Estimates, from a fitted model

# ML-estimated atomic volume [Å³]; ML-estimated formation energy [eV per atom]; ML-estimated thermal conductivity κ [W/(m K)]
K2CdSiO4, 15.53, -2.33, 2.09
Zn2Ni2Cl6O, 20.1, -1.24, 1.54
YNbBiCl8, 27.8, -1.66, 0.65
Mo3Ag2As4, 17.26, -0.17, 3.78
LiCoF6, 11.43, -1.94, 2.45
Y3Te2, 28.4, -1.30, 3.48
BaAgN, 22.7, -0.37, 1.97
Dy4InSbS9, 22.2, -1.69, 0.72
CuAsF7, 13.88, -2.09, 2.41
KEu(MoO4)2, 15.12, -2.53, 2.82
BaEr2Ge3O10, 14.35, -2.83, 1.94
CuWS3F2, 18.57, -1.18, 1.65
Mg3Fe2Si3S12, 20.3, -1.07, 1.72
TeCl2, 29.7, -0.51, 1.22
C10H22MgN4O16As4, 10.32, -0.70, 1.68
KCrS3Cl4O6, 20.2, -1.35, 1.57
SrY2Se4, 27.3, -2.22, 1.78
MoC, 10.25, -0.19, 130
Ta2TeC2 [I4/mmm], 15.63, -0.52, 16.8
Eu2FeS4, 22.2, -1.67, 1.88
KCsN2C2, 25.9, -0.34, 1.23
La2Ge4Cu2O13, 13.33, -2.24, 2.62
MnZrGe, 16.56, -0.68, 5.9
ClCs2OSe2, 33.7, -1.38, 0.373
Al2Cu3, 13.28, -0.19, 103
Pr3GdMg2Tl2, 28.5, -0.39, 1.31
LiSr, 39.1, -0.01, 35.3
Cs2ReI6, 42.0, -0.88, 0.55
Cr6Sn6Tb, 18.46, -0.12, 2.92
Co2B4Sb, 9.91, -0.17, 24.3
K2Si3SnS9, 24.5, -1.01, 1.07
Sr2ZrCuO4, 14.63, -2.92, 2.44